Estimated by a model fitted to DFT

{"formula": "P63/mmc Os(10-10) on P63mc GaN(10-10)", "xc": "ML-estimated r²SCAN+rVV10", "remark": "this method failed a lab check: work of separation", "interface separation energy [J/m²]": 2.88}
{"formula": "Fm-3m NbN(100) on P21/m NbSe3(10-1)", "xc": "ML-estimated r²SCAN+rVV10", "interface separation energy [J/m²]": 0.92}
{"formula": "P6₃/mmc Nd(0001)/P2₁3 PdGa(100) interface", "xc": "ML-estimated r²SCAN+rVV10", "interface separation energy [J/m²]": 2.67}
{"formula": "Pnma Pt₂Ge₃(201)/Fm3̄m Th(100) interface", "xc": "ML-estimated r²SCAN+rVV10", "interface separation energy [J/m²]": 2.99}
{"formula": "R3̄c Al₂O₃(0001)/R3̄m KYS₂(0001) interface", "xc": "ML-estimated r²SCAN+rVV10", "interface separation energy [J/m²]": 0.71}
{"formula": "P4₂/mmc PtS(101)/I4̄2m Cu₂WS₄(001) interface", "xc": "ML-estimated r²SCAN+rVV10", "interface separation energy [J/m²]": 0.24}
{"formula": "Imm2 SrSi₆N₈(100)/I4̄2d CuInS₂(101) interface", "xc": "ML-estimated r²SCAN+rVV10", "interface separation energy [J/m²]": 1.52}
{"formula": "Cu₃Au(111) on top of BaWO₄(101)", "xc": "ML-estimated r²SCAN+rVV10", "remark": "this method failed a lab check: a work of adhesion's change between two substrates", "work of interfacial separation per unit area [J/m²]": 0.52}
{"formula": "I4̄ Ni₃P(110)/Fm3̄m HgPo(110) interface", "xc": "ML-estimated r²SCAN+rVV10", "interface separation energy [J/m²]": 1.74}
{"formula": "Fm-3m Ir(100) on P63/mmc PtSn(10-11)", "xc": "ML-estimated r²SCAN+rVV10", "interface separation energy [J/m²]": 3.71}
{"formula": "P6₃/mmc Be(101̄0)/Fm3̄m LaSe(100) interface", "xc": "ML-estimated r²SCAN+rVV10", "interface separation energy [J/m²]": 1.62}
{"formula": "P6̄2m Pd₂Si(112̄1)/Pm3̄m NdCd(111) interface", "xc": "ML-estimated r²SCAN+rVV10", "interface separation energy [J/m²]": 2.61}
{"formula": "Fd3̄m YRh₂(100)/I4/mmm TiGa₃(001) interface", "xc": "ML-estimated r²SCAN+rVV10", "interface separation energy [J/m²]": 3.98}
{"formula": "Im3̄m Cs(110)/Fd3̄m YNi₂(110) interface", "xc": "ML-estimated r²SCAN+rVV10", "interface separation energy [J/m²]": 0.78}
{"formula": "Pnma PtSi(100)/P4₂/mnm SnO₂(101) interface", "xc": "ML-estimated r²SCAN+rVV10", "remark": "this method failed a lab check: work of separation", "interface separation energy [J/m²]": 1.96}
{"formula": "Fm3̄m Rh(110)/Fm3̄m ScSe(100) interface", "xc": "ML-estimated r²SCAN+rVV10", "interface separation energy [J/m²]": 3.18}
{"formula": "Fm-3m Rh(110) on Fm-3m Ir(111)", "xc": "ML-estimated r²SCAN+rVV10", "interface separation energy [J/m²]": 4.71}
{"formula": "Pm3̄m YbHg(111)/R3̄ CrGeTe₃(0001) interface", "xc": "ML-estimated r²SCAN+rVV10", "remark": "this method failed a lab check: work of separation", "interface separation energy [J/m²]": 1.05}
{"formula": "P4₂/mmc PtS(101)/Fm3̄m PbS(110) interface", "xc": "ML-estimated r²SCAN+rVV10", "interface separation energy [J/m²]": 0.76}
{"formula": "Pm3̄m SrZrO₃(100)/P4̄2m AgIn₅Se₈(001) interface", "xc": "ML-estimated r²SCAN+rVV10", "interface separation energy [J/m²]": 0.67}
{"formula": "Ag(001) on top of NaF(001)", "xc": "ML-estimated r²SCAN+rVV10", "remark": "this method failed a lab check: a work of adhesion's change between two substrates", "work of interfacial separation per unit area [J/m²]": 0.35}
{"formula": "Ca(111) on top of HfSi₂(111)", "xc": "ML-estimated r²SCAN+rVV10", "remark": "this method has passed no lab check, and failed one on pairs that react", "work of interfacial separation per unit area [J/m²]": 2.29}
{"formula": "Pm3̄m HfRu(110)/Fddd Sc₂Se₃(001) interface", "xc": "ML-estimated r²SCAN+rVV10", "remark": "this method failed a lab check: work of separation", "interface separation energy [J/m²]": 1.73}
{"formula": "R3̄m NaHF₂(112̄0)/P4₂/nmc ZrO₂(100) interface", "xc": "ML-estimated r²SCAN+rVV10", "interface separation energy [J/m²]": 1.18}
{"formula": "Al(111) on top of Mo₂C(111)", "xc": "ML-estimated r²SCAN+rVV10", "remark": "this method has passed no lab check, and failed one on pairs that react", "work of interfacial separation per unit area [J/m²]": 3.28}
{"formula": "C2/m CuAl(001) on Pm-3m NbO(110)", "xc": "ML-estimated r²SCAN+rVV10", "interface separation energy [J/m²]": 2.58}
{"formula": "Pm3̄m TmIn₃(110)/P2₁/c NdPO₄(001) interface", "xc": "ML-estimated r²SCAN+rVV10", "remark": "this method failed a lab check: work of separation", "interface separation energy [J/m²]": 1.33}
{"formula": "Cmcm Ta3N5(001) on Cmc21 Gd3GaO6(110)", "xc": "ML-estimated r²SCAN+rVV10", "interface separation energy [J/m²]": 1.5}
{"formula": "I4₁md NbP(001)/R3̄m RbNdSe₂(101̄1) interface", "xc": "ML-estimated r²SCAN+rVV10", "remark": "this method failed a lab check: work of separation", "interface separation energy [J/m²]": 1.27}
{"formula": "Im3̄m Na(110)/Pnma CaH₂(100) interface", "xc": "ML-estimated r²SCAN+rVV10", "remark": "this method failed a lab check: work of separation", "interface separation energy [J/m²]": 0.5}
{"formula": "Pm3̄m YAg(110)/Fm3̄m RbH(110) interface", "xc": "ML-estimated r²SCAN+rVV10", "remark": "this method failed a lab check: work of separation", "interface separation energy [J/m²]": 0.83}
{"formula": "Fm3̄m Ir(110)/I4̄2m Cu₂ZnGeS₄(110) interface", "xc": "ML-estimated r²SCAN+rVV10", "remark": "this method failed a lab check: work of separation", "interface separation energy [J/m²]": 1.97}